Output of a DFT surrogate for materials that may not exist (not first-principles results):

ML-r2SCAN+rVV10 with HSE06 band edges run on Co₂Si (001) [Pnma]/Li₂Se (111) [Fm-3m] stack (remark: this method failed a lab check) finished: n-type SBH = 1.61 eV
ML-r2SCAN+rVV10 run on C₂Sr₂Te (No. 63) finished: shear modulus = 21.6 GPa